Estimated by a model fitted to DFT

cubic SeZn, defect pair of Sc replacing Zn and Hf replacing Zn; ML-HSE06 hybrid DFT (remark: shallow levels aren't counted); (2+/+) thermodynamic transition level above the valence band edge 1.71 eV
β-Ga2O3 (space group C2/m), P on O's site next to interstitial Li; ML-HSE06 hybrid DFT (remark: shallow levels aren't counted); (2+/0) thermodynamic transition level above the valence band edge 2.28 eV
C (space group Fd-3m), B on C's site next to interstitial Mn; ML-HSE06 hybrid DFT (remark: shallow levels aren't counted); acceptor ionization energy (0/−) 5.12 eV
cubic Y2O3 (space group Ia-3), As on Y's site next to Si on Y's site; surrogate HSE06 hybrid DFT (remark: shallow levels aren't counted); (3−/5−) thermodynamic transition level above the valence band edge 5.66 eV
alpha-quartz GeO<sub>2</sub>, defect pair of Se replacing O and S replacing O; ML-predicted HSE06 hybrid DFT (remark: shallow levels aren't counted); (2+/+) thermodynamic transition level above the valence band edge 2.01 eV
monoclinic HfO<sub>4</sub>Zr (space group Pc), defect pair of Ti replacing Zr and Na replacing Hf, chemically ordered alloy; ML-estimated HSE06 hybrid DFT (remark: shallow levels aren't counted); (+/0) thermodynamic transition level above the valence band edge 0.75 eV
HfO2 (space group Pca21), Li on Hf's site next to Ta on Hf's site; estimated HSE06 hybrid DFT (remark: shallow levels aren't counted); (2+/+) thermodynamic transition level above the valence band edge 0.54 eV
bixbyite In2O3 (space group Ia-3), S on O's site next to interstitial Co; ML-predicted HSE06 hybrid DFT (remark: shallow levels aren't counted); (5+/4+) thermodynamic transition level above the valence band edge 0.46 eV
wurtzite OZn, defect pair of a Zn self-interstitial and Y replacing Zn; ML-HSE06 hybrid DFT (remark: shallow levels aren't counted); (2+/+) thermodynamic transition level above the valence band edge 2.21 eV
cubic BN, defect pair of Be at an interstitial site and As replacing B; ML-HSE06 hybrid DFT (remark: shallow levels aren't counted); (−/2−) thermodynamic transition level above the valence band edge 5.54 eV
2H-AlN, defect pair of Co at an interstitial site and Mn replacing Al; surrogate HSE06 hybrid DFT (remark: shallow levels aren't counted); (−/2−) thermodynamic transition level above the valence band edge 5.5 eV
zinc-blende GaP (space group F-43m), Be on Ga's site next to interstitial N; surrogate HSE06 hybrid DFT (remark: shallow levels aren't counted); (−/2−) thermodynamic transition level above the valence band edge 1.67 eV